Predictions of a model fitted to DFT for possibly hypothetical materials (not first-principles results)

With ML-r2SCAN meta-GGA, we obtain for P dissolved in Pd at 700 K a grain boundary segregation free energy of -1.27 eV.

Calculations on Bi dissolved in Ag at 750 K with ML-r2SCAN meta-GGA yield a grain boundary segregation free energy of -0.31 eV.

With ML-r2SCAN meta-GGA, we obtain for Y dissolved in Pt at 700 K a grain boundary segregation free energy of -0.70 eV.

Calculations on Ge dissolved in Co at 600 K with ML-r2SCAN meta-GGA yield a grain boundary segregation free energy of -0.32 eV.